A machine-learned model estimated all of the following values to approximate the stated functional; they are not calculations or measurements. Some random noise has been added.

The value we adopt for the ML-predicted HSE06 pair binding energy (neutral charge states, negative if unbound) of the Ni_i defect as a nearest neighbour of Ni at an interstitial site in silicon is about 0.7 eV.
ML-predicted r2SCAN | a film of Bi(0001) on fluorite-type ThO2(111) with 2.5 S atoms per square nanometre at the interface (remark: not checked against measurements) | interfacial work of separation | about 0.1 J/m2
The ML-predicted HSE06 functional places the overall cluster binding energy (all species neutral, positive when more stable than the fully separated parts) for a vacant site bordered by two Zn and two Si in substitutional positions in Ge (Fd-3m) at 1.66 eV.
Here the pairwise binding energy for an extra Ta atom between lattice sites paired with substitutional vanadium on the Zn site at nearest-neighbour distance in InGaZnO4 (P2/m) (remark: all defects neutral) is given by ML-predicted HSE06 as 1.0 eV.
The interfacial work of separation obtained with ML-predicted r2SCAN for Cu(001) deposited over 5.7 Si atoms per square nanometre on VSi-ended A15-type V3Si(001) (remark: not checked against measurements) is 2.7 J/m².
If you need the complex binding energy (sum of the two neutral formation energies minus that of the neutral pair) for the nearest-neighbour configuration of Sc at an interstitial site and an extra Li atom between lattice sites in zinc-blende CdTe, ML-predicted HSE06 gives 0.7 eV.
For a monovacancy with two Al and two B substituted in its first shell in Ge (remark: all defects neutral), the ML-predicted HSE06 total cluster binding energy is 0.7 eV.
Estimated defect-defect binding energy for an interstitial Na atom and F occupying one Ge site on neighbouring sites in SiGe, ordered as zinc blende (the real alloy is random) (remark: all defects neutral) (ML-predicted HSE06): 2.0 eV.
We report the ML-predicted r2SCAN segregation energy per dopant atom for a single Be atom replacing Ge in the interfacial region of NiSi2/Ge(110) (remark: an idealized interface) as -0.8 eV.
For a system consisting of C at a site normally held by S with a single Ta interstitial as its nearest neighbour in MoS2 (P63/mmc), the ML-predicted HSE06 neutral-pair binding energy is about 3.3 eV.
